Machine-learning estimates, not calculations

4H-SiC in P63mc, Lu on Si's site next to O on C's site by ML-predicted hybrid DFT (HSE06) -> E_bind (positive = bound) for (Lu_Si–O_C)^{-} from Lu_Si^{-} + O_C^{0} 1.93 eV
Si-I, complex of a substitutional aluminum dopant and an interstitial vanadium atom by ML-estimated hybrid DFT (HSE06) (remark: shallow levels aren't counted) -> trap depth Ec − Et (+/0) 0.26 eV
monoclinic HfO2, P_Hf-F_i by ML-predicted hybrid DFT (HSE06) -> E_bind (positive = bound) for (P_Hf–F_i)^{4-} from P_Hf^{3-} + F_i^{-} -0.1 eV
alpha-quartz SiO2 in P3_221, #154, Be_Si-Cu_i by ML-estimated hybrid DFT (HSE06) (remark: shallow levels aren't counted) -> trap level Et − Ev (+/0) 2.24 eV
β-Ga2O3 in C2/m, Al on Ga's site next to interstitial Ni by surrogate hybrid DFT (HSE06) (remark: shallow levels aren't counted) -> trap level Et − Ev (2+/+) 2.5 eV
α-Al2O3 in R-3c, Ag on Al's site next to Fe on Al's site by estimated hybrid DFT (HSE06) -> E_bind (positive = bound) for (Ag_Al–Fe_Al)^{0} from Ag_Al^{0} + Fe_Al^{0} 0.79 eV
ZrO2 in P4_2/nmc, #137, interstitial gold diffusion, tetragonal, singly negative by ML-predicted DFT (r2SCAN) -> migration barrier 1.33 eV
wurtzite GaN, Cd_Ga-Cu_Ga by surrogate hybrid DFT (HSE06) -> E_bind (positive = bound) for (Cd_Ga–Cu_Ga)^{3-} from Cd_Ga^{-} + Cu_Ga^{2-} -0.9 eV